ML estimates for materials that may not exist (not calculations):

With ML-r2SCAN, we obtain for glassy W<sub>62</sub>Fe<sub>33</sub>Al<sub>5</sub> (at.%) (remark: a learned potential made the glass; the modulus is about 15% above a fully relaxed glass's) a Young's modulus (Y) of 194 GPa.
Calculations on H<sub>11</sub>NO<sub>15</sub>S in #36 with ML-r2SCAN+rVV10 yield a formation energy per atom of -1.0 eV/atom.
Calculations on the Al<sub>0.9375</sub>Ga<sub>0.0625</sub>As<sub>0.9375</sub>Sb<sub>0.0625</sub>/GaAsSb (Sb content 6.25%) heterojunction on GaAs(001) with ML-HSE06 with spin–orbit coupling (remark: this method failed a lab check) yield a conduction-band edge of the second layer above that of the first layer of -0.1 eV.
Calculations on the BaTi<sub>0.5</sub>Ge<sub>0.5</sub>O<sub>3</sub>/LaScO<sub>3</sub> heterojunction on SrTiO<sub>3</sub>(001) with an ML model of a dielectric-dependent hybrid with spin–orbit coupling (remark: this method failed a lab check) yield a conduction-band edge of the second layer above that of the first layer of 1.8 eV.
Calculations on the SiGe (Ge content 18.75%)/SiGe (Ge content 37.5%) heterojunction on GaAs(110) with ML-HSE06 with spin–orbit coupling (remark: this method failed a lab check) yield a conduction-band edge of the second layer above that of the first layer of 0.1 eV.
Calculations on the (112) surface of Mg5Au3 in I4/mcm with ML-r2SCAN yield an electron work function of 3.7 eV.
Calculations on F<sub>12</sub>InNa<sub>3</sub>Sn<sub>4</sub> in #6 with ML-r2SCAN+rVV10 yield a shear modulus of 12 GPa.
Calculations on Ag<sub>2</sub>Al<sub>2</sub>Ga in #164 with ML-r2SCAN yield a bare plasma frequency ω<sub>pl</sub> of 7.0 eV.
Calculations on In0.125Al0.875As0.6875P0.3125/AlAs0.5625P0.4375 on ZnS(001) with ML-HSE06 with spin–orbit coupling (remark: this method failed a lab check) yield a conduction-band edge of the second layer above that of the first layer of 0.0 eV.
With ML-r2SCAN+rVV10 with HSE06 band edges, we obtain for GeSe monolayer on a PdBi<sub>2</sub> electrode (remark: this method failed a lab check) an n-type Schottky barrier height of 0.7 eV.
Calculations on ZrB<sub>2</sub>(10-11) on top of Ca<sub>3</sub>BiN(110) with ML-r2SCAN+rVV10 with HSE06 band edges (remark: this method failed a lab check) yield an n-type Schottky barrier height of 0.9 eV.
Calculations on C<sub>6</sub>H<sub>17</sub>BClN in #4 with ML-r2SCAN+rVV10 yield a compression modulus of 10 GPa.